formula	symmetry	theory	interband ε_2 at 2 eV
PdPt2Ni	Imma	ML-DFT-r2SCAN	20
Mg2GeBi	R-3m	ML-DFT-r2SCAN	13
Ru5Rh	Amm2	ML-DFT-r2SCAN	52
CaPd4In6	P-6m2	ML-DFT-r2SCAN	13
GaPb4	I4/m	ML-DFT-r2SCAN	23
Sr2RhIr3Bi4	P-4m2	ML-r²SCAN+rVV10	12
Ta8Mo7S	P4mm	ML-r²SCAN+rVV10	24
Mg3Zr6Zn19Ni2	Cccm	ML-DFT-r2SCAN	21
Sc4Cu3In	I4/mmm	ML-DFT-r2SCAN	11
ScAlGa4Pt2	Cmce	ML-DFT-r2SCAN	23
Al5Ga2Fe2CuRh5Au	P4mm	ML-DFT-r2SCAN	18
Cr4NiSeS2	P2/m	ML-DFT-r2SCAN	12
TaPdB2	Pnma	ML-DFT-r2SCAN	22
V5Ir5Mo2	C2/m	ML-DFT-r2SCAN	41
Zn3Sb	Pmmn	ML-DFT-r2SCAN	38
TaMn2Ni5	I4/mmm	ML-DFT-r2SCAN	35
Sc4Ta3InNiRu4	P1	ML-DFT-r2SCAN	24
WSe	P2_1/c	ML-DFT-r2SCAN	11
Mg2ScCu2Au4	P-3m1	ML-DFT-r2SCAN	11
Sc4TiRu5	P4/mmm	ML-DFT-r2SCAN	15
Li3La2CoN3	Pm-3m	ML-r²SCAN+rVV10	5.6
MgNiTaP2	I-4m2	ML-DFT-r2SCAN	15
Y2AsSe	P4/mmm	ML-DFT-r2SCAN	1.5
Tb3Pt4Ga7	C2/m	ML-DFT-r2SCAN	20
Li6Mg5AlTl3Zn6	P4/nmm	ML-DFT-r2SCAN	17
CrHfCuZn	F-43m	ML-DFT-r2SCAN	18
Hf4Ni2Ir3W7Au	P-62m	ML-DFT-r2SCAN	26
Ta2NiS4	P-3m1	ML-DFT-r2SCAN	9
HoAlCo6B6	I-43m	ML-DFT-r2SCAN	19
Sc12Ni6Ge	Im-3	ML-DFT-r2SCAN	19
ScTi2Ta	P4/mmm	ML-DFT-r2SCAN	17
Cr4NiIr	Amm2	ML-DFT-r2SCAN	32